compound; functional; remark; electron injection barrier [eV]
NbZn3 on 6H-SiC(000-1); ML-r2SCAN with HSE06 band edges; this method failed a lab check; 1.62
Fe2P on GaN(10-10); ML-r2SCAN with HSE06 band edges; this method failed a lab check; 0.90
ErZn12/F-terminated diamond(111) interface; ML-r2SCAN with HSE06 band edges; "this method failed a lab check; 4f levels left out"; 0.54
NiB on AlGaSb2(110); ML-r2SCAN with HSE06 band edges; this method failed a lab check; 0.35
Eu/ZnS(001) interface; ML-r2SCAN with HSE06 band edges; this method failed a lab check; 0.68
Ti3AlC2/Si(111) interface, with Al segregated at the interface; ML-r2SCAN with HSE06 band edges; this method failed a lab check; 0.47
TiZn2/4H-SiC(0001) interface; ML-r2SCAN with HSE06 band edges; this method failed a lab check; 0.98
Rh3Si on AlN(000-1); ML-r2SCAN with HSE06 band edges; this method failed a lab check; 2.71
Nb3Pb on β-Ga2O3(001); ML-r2SCAN with HSE06 band edges; this method failed a lab check; 0.21
Y3Si5 on β-Ga2O3(001); ML-r2SCAN with HSE06 band edges; this method failed a lab check; -0.10
ZrMo2 on AlGaN2(000-1); ML-r2SCAN with HSE06 band edges; this method failed a lab check; 1.07
GdSi/H-terminated diamond(111) interface; ML-r2SCAN with HSE06 band edges; "this method failed a lab check; 4f levels left out"; 3.62
LuSi on AlSb(001); ML-r2SCAN with HSE06 band edges; this method failed a lab check; 0.76
TaB2/Si(110) interface, with S segregated at the interface; ML-r2SCAN with HSE06 band edges; this method failed a lab check; 0.30
ScSn2/Si(001) interface; ML-r2SCAN with HSE06 band edges; this method failed a lab check; 0.08
ScSn2/CdS(0001) interface; ML-r2SCAN with HSE06 band edges; this method failed a lab check; -0.31
Nb3Te/β-Ga2O3(-201) interface; ML-r2SCAN with HSE06 band edges; this method failed a lab check; -0.05
Rh on ZnO(10-10); ML-r2SCAN with HSE06 band edges; this method failed a lab check; 0.42
ScAg on Ga2AsP(001); ML-r2SCAN with HSE06 band edges; this method failed a lab check; 0.73
YAu on BAs(110); ML-r2SCAN with HSE06 band edges; this method failed a lab check; 1.49
Be/ZnO(000-1) interface; ML-r2SCAN with HSE06 band edges; this method failed a lab check; -0.15
HfNi2Si2/ZnO(10-10) interface; ML-r2SCAN with HSE06 band edges; this method failed a lab check; -0.31
Nb6C5 on SiGe(110); ML-r2SCAN with HSE06 band edges; this method failed a lab check; 0.57
Fe3Sn on ZnO(0001); ML-r2SCAN with HSE06 band edges; this method failed a lab check; -0.03